# Learned estimates of DFT results for real and hypothetical materials (not simulated directly)

La4Ni4Pt5 in I4/m
functional: ML-r²SCAN
E_form (SOC): -0.78 eV per atom

rhombohedral NpHo6O12 in R-3
functional: ML-r²SCAN
maximum phonon gap: 38 cm^-1